| formula | space group | theory | bulk modulus K [GPa] |
|---|---|---|---|
| In2O12TaW3 | Pn-3m | ML-r2SCAN+rVV10 | 217 |